Surrogate-model predictions (not first-principles results)

ML-r²SCAN predicts that Ca3Zn4Sn2 [C2/m] has a bulk modulus of 47.9 GPa.
ML-DD-RSH-CAM gives O at the As position in CaGa2As2 [#166] (remark: further charges may be stable) a transition level above valence band (+1/0) of 0.01 eV.
an ML model of the study of adsorption in HSE06+D4 (starting from r2SCAN's structures) gives the (100) facet of Sr5Ge2Sb2 [#64] an adsorption energy of H by HSE06+D4 of -0.26 eV.
ML-r²SCAN gives non-crystalline Sc–Hf–Y–O (19.4 at.% Sc, 13.8 at.% Hf, 4.1 at.% Y and 62.8 at.% O) (remark: a learned potential made the glass) a static dielectric constant of 20.0.
ML-r2SCAN+rVV10 with HSE06 band edges gives N at the Te position in CaAl2Te4 [#125] (remark: further charges may be stable) a transition level above valence band (0/-1) of 0.29 eV.
ML-r²SCAN predicts that a neutral Ru vacancy defect in MgRuGe4 [#140] (Ru-rich) has a defect formation energy of 2.92 eV.
ML-r2SCAN with HSE06's shift gives amorphous Sc43Zr28Ta22B7 oxide (remark: a learned potential made the glass; this method failed a lab check) an estimated Tauc gap of 4.99 eV.
ML-r2SCAN+rVV10 predicts that bilayer ZrI4 (remark: this method failed a lab check) has a work of separation of 0.201 J/m².
ML-PBEsol+U gives Mg32BeV7O40 [#83] (remark: without LO-TO splitting) a top optical phonon of 666 cm⁻¹.
ML-r²SCAN gives the (101) facet of ordered La7NiI1.5Br10.5 [#8] an ionization potential of 3.75 eV.
ML-r2SCAN with HSE06 band edges predicts that a Hf2Au contact to CdZnTe2(001) (remark: this method failed a lab check) has an electron barrier of 0.61 eV.
ML-r²SCAN predicts that a dilute Ti solute in Mn [I-43m] has a heat of solution from its element of -0.53 eV.
ML-r²SCAN predicts that Be9O6N2 [#194] has a mean linear thermal expansion at 300 K of 5.6 ppm/K.
ML-r²SCAN predicts that crystalline NiYC2 on amorphous ZrO2 with 4.5 O/nm² between them (remark: a learned potential made the glass) has a unrelaxed work of separation of 3.63 J/m².
ML-HSE06 on a learned potential's paths predicts that Hg diffusion via vacancies in HgInPSe [#160] (ion charge: 2, path: the easiest) has a migration barrier of 0.93 eV.
ML-r²SCAN predicts that the (112) facet of Gd3Nb4O3 [#139] has a surface energy of 1.59 J/m².
ML-r²SCAN predicts that Ga at infinite dilution in fcc palladium has a heat of solution from its element of -2.02 eV.
ML-r²SCAN gives Ti2Mo3Al5 [Pmmm] a plasma frequency of 3.55 eV.
ML-HSE06+SOC predicts that the GaAs–GaP heterointerface, coherently strained to (001)-oriented GaAs (remark: this method failed a lab check) has an electron barrier from the first layer into the second of 0.02 eV.
ML-r²SCAN predicts that the (011) facet of Sc2Zn3Al3 [#47] has an adsorption energy of O by r2SCAN of -2.33 eV.
ML-r2SCAN+rVV10 with HSE06 band edges predicts that single-layer ZrS3 in contact with HfSiS (remark: this method failed a lab check) has an electron barrier of 0.19 eV.
ML-r2SCAN+rVV10 predicts that a neutral Se vacancy defect in SnHgTeAu2Se3S3 [#113] (Se-rich) has a defect formation energy of 0.88 eV.
ML-HSE06+SOC gives In0.125Al0.8125Ga0.0625P/AlAs0.1875P0.8125 on Ge(110) (remark: this method failed a lab check) an electron barrier from the first layer into the second of -0.09 eV.
ML-r2SCAN with HSE06's shift predicts that non-crystalline Sn–Zn–Si–O (25.6 at.% Sn, 6.8 at.% Zn, 3.2 at.% Si and 64.4 at.% O) (remark: a learned potential made the glass; this method failed a lab check) has an estimated Tauc gap of 2.38 eV.
ML-r2SCAN with HSE06 band edges gives a LaPt2 contact to CdZnTe2(001) (remark: this method failed a lab check) an electron barrier of 0.31 eV.
ML-r2SCAN+rVV10 with HSE06 band edges gives interstitial H in Y3Au3Bi4 [#220] (remark: further charges may be stable) a transition level above valence band (0/-1) of 0.64 eV.
ML-r2SCAN+rVV10 with HSE06 band edges predicts that a Ga(010) coating on Si3N4(0001) (β-silicon nitride type) has an electron barrier of 3.65 eV.
ML-r2SCANh gives CaCd15Be8O24 [#1] an estimated band gap of 2.10 eV.
ML-RPBE gives the (010) facet of RaFeO2 [#44] an adsorption energy of O by RPBE of 0.14 eV.
ML-HSE06+SOC gives the Ga0.125In0.875As–InSb0.1875As0.8125 heterointerface, coherently strained to (001)-oriented InP (remark: this method failed a lab check) an electron barrier from the first layer into the second of 0.03 eV.
ML-r²SCAN gives LaRu2As2 [#129] a plasma frequency of 3.53 eV.
ML-r²SCAN predicts that Sc2CBr2 [#164] has an energy of formation of -1.51 eV per atom.